Estimates, from a fitted model

Columns: ML-estimated Debye temperature [K]; ML-estimated shear modulus μ [GPa]
CaBi2Pd2: 152, 16
Zr4Cr2O: 302, 58
HfGe2Ir: 286, 72
Ce2Pt2Si: 200, 34
Li3Ba3As4P: 261, 28
Ca2TiSi2PtO10: 462, 49
LaFePO0.93F0.07: 361, 52
LaSn3Ru4F12: 282, 29
P-1 LiCd2Mn2Si5AgO15: 460, 45
CeAl4Si: 406, 48
Ho4CoPt: 190, 24
IrRuVSi: 325, 100
CaRh2Ge2: 332, 59
Ho2Sb: 231, 39
Cr5S8: 424, 52
CsRb2: 48.9, 0.8